Output of a DFT surrogate:

When MgGa2Te4 in I-4 is calculated with ML-r2SCAN+rVV10, the F_vib(50 K) is 24 meV/atom.
When BaZnSi in P213 is calculated with ML-r2SCAN, the F_vib(50 K) is 26 meV/atom.
When TlNbB2O6 in Pna2_1 is calculated with ML-r2SCAN, the F_vib(50 K) is 93 meV/atom.
When rhodium monotelluride in P-3m1 is calculated with ML-r2SCAN+rVV10, the F_vib(50 K) is 23 meV/atom.
When CaGeN2 in I-42d is calculated with ML-r2SCAN, the F_vib(50 K) is 72 meV/atom.
When K3CrS4 in P-43m is calculated with ML-r2SCAN, the F_vib(50 K) is 31 meV/atom.
When K3Ta2AlH8N8 in P4/n is calculated with ML-r2SCAN+rVV10, the F_vib(50 K) is 156 meV/atom.
When Sr2Ti3O8 in C2/m is calculated with ML-r2SCAN, the F_vib(50 K) is 64 meV/atom.